Learned estimates of DFT results for real and hypothetical materials.

| formula | theory | interface dipole potential step ΔV [eV] |
|---|---|---|
| F-43m YNiBi(110) on P-43m Cu3NbS4(100) | ML-r2SCAN+rVV10 | -0.2 |
| SrTiN2 (001) (P4/nmm)/InN (10-10) (P6_3mc) stack | ML-r2SCAN+rVV10 | -2.4 |
| NiSb (10-10) (P6_3/mmc)/AlP (100) (F-43m) stack | ML-r2SCAN+rVV10 | -0.8 |
| Fm-3m Cs2GeF6(111) on Pmn21 Ag3PS4(010) | ML-r2SCAN+rVV10 | -0.5 |
| ThOS (001) (P4/nmm)/SrP (10-10) (P-62m) stack | ML-r2SCAN+rVV10 | 1.8 |
| F-43m ZnSe(110) on I-4 Cu2ZnGeTe4(001) | ML-r2SCAN+rVV10 | -0.1 |
| P42/mnm TaO2(110) on R-3m Bi2Te3(0001) | ML-r2SCAN+rVV10 | -0.4 |
| R-3m BaSiF6(10-10) on P63mc MgTe(11-20) | ML-r2SCAN+rVV10 | -1.1 |
| ScTaO4 (110) (P2/c)/LiF (100) (Fm-3m) stack | ML-r2SCAN+rVV10 | 1.1 |
| TlBr (110) (Pm-3m)/InGaP2 (112) (P-4m2) [zincblende (110)] stack | ML-r2SCAN+rVV10 | -0.9 |
| BaSnF6 (11-20) (R-3)/NdN (100) (Fm-3m) stack | ML-r2SCAN+rVV10 | 0.9 |
| Pna21 MgSiN2(010) on Fd-3m MgAl2O4(111) | ML-r2SCAN+rVV10 | 2.9 |
| Fm-3m HfO2(111) on Pnma SnSe(100) | ML-r2SCAN+rVV10 | 0.0 |
| RbLuS2 (0001) (R-3m)/WS2 (0001) (P6_3/mmc) stack | ML-r2SCAN+rVV10 | -2.6 |
| P-3m1 CaMg2Bi2(0001) on Pm-3m BaSnO3(100) | ML-r2SCAN+rVV10 | 0.0 |
| Sr2B2O5 (101) (P2_1/c)/InGaZnO4 (11-20) (R3m) stack | ML-r2SCAN+rVV10 | -1.8 |